These calculated values have been blurred a little, so none is exact

Compound; Space group; System; Method; Remark; Equilibrium binding energy at the host's own trapped hole's level [eV]
monoclinic HfO2; P21/c; Ca_Hf-F_O complex; approximate HSE06; "the host may rearrange around Ca_Hf–F_O(+1); the host may rearrange around Ca_Hf(0)"; 0.47